Cs3Bi2 (C2/c) / ML-r2SCAN+rVV10 / enthalpy of formation: -0.5 eV atom⁻¹
Cr2Ni6Rh (Fmmm, no. 69) / ML-DFT-r2SCAN / enthalpy of formation: 0.0 eV atom⁻¹
InBiSe3 (R32, no. 155) / ML-DFT-r2SCAN / enthalpy of formation: -0.5 eV atom⁻¹
CsGeVCl6 (C2/m) / ML-r2SCAN+U+rVV10 / enthalpy of formation: -1.5 eV atom⁻¹